# A fitted model's guesses for possibly hypothetical materials (not first-principles results)

La4AgMg5 intermetallic (space group P4/mmm, no. 123) by ML-r²SCAN → interband ε2 (0.5 eV) 62
Na3Os2Sb5 (space group Pc), at 300 K by ML-r²SCAN → lattice thermal conductivity (c) 1.1 W/(m K)
magnesium lanthanum nitride Mg3LaN3 (space group Pnma, no. 62) by ML-r²SCAN → estimated least direct gap 1.8 eV
F3 Mg1 Na3 O1 (space group P-1, no. 2) by ML-r²SCAN → Young's modulus 94 GPa
rubidium strontium zinc telluride Rb2SrZn2Te4 (space group P-3m1, no. 164) by ML-r²SCAN shifted to the HSE06 gap → estimated onset above band gap 0.19 eV
KTe2F9 (space group P-1) by ML-r²SCAN → hydrostatic bulk modulus 22 GPa
rubidium sodium copper hydride Rb2NaCuH4 (space group Fddd, no. 70) by ML-r²SCAN → volume 19 Å³ per atom
barium cadmium aluminum oxide BaCdAl4O8 (space group Imm2, no. 44) by ML-r²SCAN → largest longitudinal e 1.2 C/m²
As1 Ba2 P1 Zn1 (space group Cmc2_1, no. 36) by ML-r²SCAN+rVV10 and r²SCAN → largest shear d 50 pC/N
Rb8As2Se (space group Immm) by ML-r²SCAN+rVV10 shifted to the HSE06 gap → refractive index at 589 nm (along c) 2.8
H10 N13 O4 S2 (space group P2/c, no. 13) by ML-r²SCAN+rVV10 → electron density of states mass 11 m_e
strontium gold oxide SrAu2O2 (space group I4_1/amd, no. 141) by ML-r²SCAN → transverse sound speed 1.5 km/s
Al2 Ba1 Ca1 Pd8 Sb8 Sc2 (space group Cm, no. 8) by ML-r²SCAN → colour CIELAB (L*) 75
Br3 Nd3 O6 U1 (space group P6_3/m, no. 176) by ML-r²SCAN → electron Frohlich coupling 7
F5 H8 Pd2 V1 (space group P-3m1, no. 164) by ML-r²SCAN+U+rVV10 shifted to the HSE06 gap → estimated onset above band gap 0.26 eV
manganese aluminum boride Mn3AlB4 (space group Pmmm, no. 47) by ML-r²SCAN → vibrational free energy (298 K) 63 meV/atom